Machine-learning estimates, not calculations

4H-SiC, Fe_C–V_C complex, q = +3 / surrogate r2SCAN / migration energy 5.36 eV
BAs (F-43m), migration of interstitial Nb, zinc-blende, charge +3 / ML-predicted HSE06 / kinetic barrier to long-range diffusion 2.26 eV
ZrSiO4, -1 state of interstitial Sb atoms, zircon-type / ML-estimated r2SCAN / diffusion barrier 0.5 eV
zinc-blende InP, mobile interstitial Ru with charge +2 / ML-estimated r2SCAN / rate-limiting migration barrier 1.36 eV
rutile GeO2, Fe on the Ge site paired with a Ge vacancy with charge 0 / surrogate r2SCAN / migration barrier 2.99 eV
ZrO2 (P21/c), interstitial cobalt diffusion, monoclinic, charge +3 / ML-predicted r2SCAN / long-range migration barrier 3.26 eV
CdTe (F-43m), Si atom at an interstitial site carrying total charge 0, zinc-blende / estimated HSE06 / hopping barrier for long-range diffusion 0.55 eV
bixbyite Y2O3, As in interstitial configuration carrying total charge +5 / ML-predicted r2SCAN / migration enthalpy 2.19 eV
Pt, Pt-site Sb with an adjacent Pt vacancy, fcc / ML-r2SCAN / migration enthalpy 1.28 eV
TaC, Ga on C moving with a neighbouring V_C, rock-salt / surrogate r2SCAN / migration barrier 4.26 eV
Ge (Fd-3m), migration of interstitial carbon, diamond-cubic, charge +2 / ML-r2SCAN / kinetic barrier to long-range diffusion 0.66 eV
ZnTe (F-43m), vanadium migration by the interstitial mechanism, zinc-blende, charge +3 / ML-predicted HSE06 / migration barrier 1.08 eV